At the ML-r2SCAN level, Zn2Ba3O5 (#5) shows a static permittivity of 19.
According to ML-r2SCAN, Ta2Sr2O7 (#36) has a static permittivity of 53.